ML-DFT-r2SCAN predicts that Nb3Mo2B12 (space group R-3m) has a predicted bandgap of 0.0 eV.
ML-r2SCAN+U and HSE06 gives Cs2CdTiO4 (space group I-4) a static relative permittivity of 10.
ML-DFT-HSE06 gives the (110) surface of NbAlO4 (space group I41/amd) (from the bulk band edges) an ionisation energy of 8.9 eV.
ML-r2SCAN+rVV10 gives Na4Cu2Te2S (space group Cmcm) (temperature: 300) a r2SCAN-BTE orientationally averaged lattice thermal conductivity at 300 K in the isotopically pure limit of 1.0 W m-1 K-1.
ML-DFT-r2SCAN gives AuInSiTe4 (space group P222) an electron effective mass of 0.3 mₑ.
ML-r2SCAN+rVV10 predicts that Fm-3m SrO(100) on P213 ZrOS(110) (remark: this method failed a lab check) has a work of interfacial separation of 1.1 J/m2.
ML-DFT-r2SCAN predicts that the (12-2) surface of Ba3Zr5Zn4Cu7Pt3 (space group P-1) has a surface formation energy of 1.0 J/m2.
ML-HSE06 + spin-orbit coupling predicts that the interface of InAs0.625P0.1875Sb0.1875 with CdMgSe (Cd fraction 0.0625) on GaSb(110) (remark: this method failed a lab check) has an Ec(Cd0.0625Mg0.9375Se) - Ec(InAs0.625P0.1875Sb0.1875) of 1.0 eV.
ML-r2SCAN+rVV10 gives Sn35S42Te23 glass (remark: a learned potential made the glass) a Young's modulus E of 25 GPa.
ML-DFT-r2SCAN gives a neutral vacant yttrium site (Va_Y) in Y8PtAu2 (space group C2/m) (Y-rich) an E_f of 1.6 eV.
ML-DFT-r2SCAN predicts that a (102)-oriented Zn3CdSe4 surface (space group I-42m) (from the bulk band edges) has an ionisation energy of 5.9 eV.
ML-r2SCAN+rVV10 gives a bilayer of VTcSe4 (remark: this method failed a lab check) an interlayer separation energy of 0.35 J/m2.
ML-r2SCAN+rVV10 predicts that a (0001)-oriented LiBiFe2Se4 surface (space group P-3m1) has an ionisation energy of 3.7 eV.
ML-DFT-r2SCAN gives BiCuSF2 (space group Cmcm) an electron effective mass of 0.5 mₑ.
ML-r2SCAN+rVV10 gives HgBeTe2 (space group Pnma) a heat of formation of -0.2 eV/atom.
ML-RPBE gives a (111)-oriented ReGa3 surface (space group Pm-3m) a DFT (RPBE) adsorption energy for O* of 0.1 eV.
ML-r2SCAN+U+rVV10 predicts that Cr2Co3Pt2Au4O16 (space group I-4m2) has an intraband plasma frequency of 1.4 eV.
ML-DFT-r2SCAN predicts that BaRuTaO6 (space group P312) (remark: without LO-TO splitting) has a top zone-centre optical mode of 728 cm^-1.
ML-HSE06 + spin-orbit coupling gives the interface of Al0.3125Ga0.6875As0.875P0.125 with AlGaAs (Al fraction 0.375) on GaAs(110) (remark: this method failed a lab check) an Ec(Al0.375Ga0.625As) - Ec(Al0.3125Ga0.6875As0.875P0.125) of 0.0 eV.
ML-r2SCAN+rVV10 predicts that bilayer InCl3 (group 12) (remark: this method failed a lab check) has an interlayer separation energy of 0.17 J/m2.
ML-r2SCAN+rVV10 on a learned potential's paths gives indium diffusing interstitially in In4La2O (space group I4/mmm) (ion charge: 2, path: the easiest) a migration energy of 0.4 eV.
ML-r2SCAN+rVV10 gives a (110)-oriented ZrTaPt2 surface (space group Fm-3m) a work function φ of 4.2 eV.
ML-r2SCAN+rVV10 gives the Mg(0001)/WS2 monolayer junction a Wad (unrelaxed) of 0.5 J/m2.
ML-r2SCAN+rVV10 gives Si0.72Sr0.28O1.106N0.409 glass (remark: a learned potential made the glass) an E_form of -2.6 eV/atom.
ML-HSE06 + spin-orbit coupling predicts that the interface of Hg0.1875Zn0.8125S0.8125Te0.1875 with MgTe on GaAs(001) (remark: this method failed a lab check) has an Ec(MgTe) - Ec(Hg0.1875Zn0.8125S0.8125Te0.1875) of 0.7 eV.
ML-r2SCAN+rVV10 predicts that 67.5SiO2-32.5Na2O glass (mol%) (remark: a learned potential made the glass) has an E_form of -2.7 eV/atom.
ML-DFT-HSE06 gives Sr2Mg2P3 (space group C2/m) an optical dielectric constant of 7.2.
ML-DFT-r2SCAN predicts that Si2Ag3Zn4Al (space group P-4m2) has a G of 26 GPa.
ML-r2SCAN+U predicts that Zn2Cr2CoMo3F17 (space group P312) (remark: without LO-TO splitting) has a top zone-centre optical mode of 576 cm^-1.
ML-DFT-r2SCAN predicts that a neutral vacant manganese site (Va_Mn) in Mn2AlB2 (space group P4/mbm) (Mn-rich) has an E_f of 2.1 eV.
ML-DFT-r2SCAN gives FeZn on amorphous Al2O3 (remark: a learned potential made the glass) a W_sep (unrelaxed) of 0.8 J/m2.
ML-DFT-r2SCAN gives the interchange of one Ge atom and one Eu atom in EuNiGe (space group P21/c) (charge: 0) a swap energy ΔE_swap for two nearby atoms of 3.5 eV.